Compound; Method; Remark; Electron barrier from the first layer into the second [eV]
junction between β-Al0.5In0.5GaO3 and β-Al0.75Ga1.25O3, (010) orientation, at the in-plane lattice constant of β-Al0.25Ga1.75O3; an ML model of a dielectric-dependent hybrid with spin–orbit coupling; this method failed a lab check; 0.94